monoclinic Ba2 Cs2 S9 Se2 Sn7 (space group Cm)
functional: ML-r2SCAN+rVV10
E_form: -1.0 eV/atom